| Crystal | Symmetry | System | Theory | Remark | Result |
|---|---|---|---|---|---|
| Er2CrBi4Te4 | R-3m | - | ML-r2SCAN | - | formation energy -0.7 eV per atom |
| In<sub>2</sub>Cd<sub>2</sub>Ce<sub>6</sub>BS<sub>15</sub> | R3m, #160 | temp. 300 K | ML-r2SCAN | - | isotopically pure lattice thermal conductivity 1.4 W/(m K) |
| BiAgTe | C2/m, #12 | (100) facet | ML-r2SCAN | - | adsorption energy of NH3 by r2SCAN -0.4 eV |
| BaEr2CuO5 | Immm | - | ML-r2SCAN+U | - | hole mass 2.4 m_e |
| C impurity in HCP Co at T = 800 K | - | - | ML-r2SCAN | - | free energy of segregation to grain boundaries -0.5 eV |
| ScPd on CdSe(10-10) | - | - | ML-r2SCAN | - | interface energy -0.6 J/m² |
| hexagonal Sr(0001)/rock-salt LiF(100) | - | - | ML-r2SCAN+rVV10 with HSE06 band edges | this method failed a lab check | electron barrier 4.2 eV |
| fcc Au(111)/tetragonal BaTiO<sub>3</sub>(100) | - | - | ML-r2SCAN+rVV10 with HSE06 band edges | this method failed a lab check | electron barrier 0.5 eV |
| amorphous 61.8SnO<sub>2</sub>-23.7Na<sub>2</sub>O-7.9Ga<sub>2</sub>O<sub>3</sub>-6.6SiO<sub>2</sub> (mol%) | - | - | ML-r2SCAN | a learned potential made the glass | static dielectric constant 11 |
| CoRb<sub>2</sub>Sb<sub>6</sub>Se<sub>3</sub>S<sub>4</sub> | Pnma, #62 | - | ML-r2SCAN | - | predicted band gap 1.0 eV |
| K<sub>2</sub>Nb<sub>4</sub>Ge<sub>3</sub>Bi | P-4m2, #115 | - | ML-r2SCAN | - | predicted band gap 0.0 eV |
| ZrNi4B4 | P42/nmc | (100) surface | ML-r2SCAN | - | work function 4.5 eV |
| WCr<sub>2</sub>ZnO<sub>6</sub> | R3, #146 | - | ML-r2SCAN+U+rVV10 | - | bulk modulus 210 GPa |
| amorphous 51.5B<sub>2</sub>O<sub>3</sub>-48.5CaO (mol%) | - | - | ML-r2SCAN+rVV10 | a learned potential made the glass | density 2.5 g/cm³ |
| Pd<sub>48</sub>GeGa<sub>15</sub> | Cm, #8 | - | ML-r2SCAN | - | formation energy -0.5 eV per atom |
| La<sub>3</sub>Se<sub>4</sub>/3C-SiC(110) | - | - | ML-r2SCAN with HSE06 band edges | this method failed a lab check | electron barrier 0.4 eV |
| TiHf<sub>2</sub>S<sub>6</sub> | C2/m, #12 | Al dopant on a Ti site, defect formation energy minimized over growth conditions | ML-r2SCAN+rVV10 with HSE06 band edges | further charges may be stable | formation energy with Fermi level in mid gap 0.6 eV |
| GaInMgS<sub>4</sub> | I-4, #82 | - | ML-r2SCAN+rVV10 | - | formation energy -1.0 eV per atom |
| SbO<sub>5</sub>P | Pnma, #62 | (100) facet | ML-r2SCAN | - | ionization energy 8.7 eV |
| PtN2 | Pa-3 | N vacancy | ML-DD-RSH-CAM | further charges may be stable | transition level above valence band (0/-1) 1.3 eV |
| cubic Mo<sub>3</sub>Ga(111)/trigonal Ge<sub>2</sub>As<sub>2</sub>Te<sub>5</sub>(0001) | - | - | ML-r2SCAN+rVV10 with HSE06 band edges | this method failed a lab check | electron barrier 0.1 eV |
| BaK<sub>4</sub>Ge<sub>3</sub>O<sub>9</sub> | C2, #5 | - | ML-r2SCAN | - | bulk modulus 49 GPa |
| BNbO<sub>4</sub> | I4<sub>1</sub>/a, #88 | (001) facet, from the bulk band edges | ML-r2SCAN | - | ionization energy 8.0 eV |
| tetragonal WB(001)/CaFe2O4-type SrIn<sub>2</sub>O<sub>4</sub>(001) interface | - | - | ML-r2SCAN+rVV10 | this method failed a lab check | work of separation 1.8 J/m² |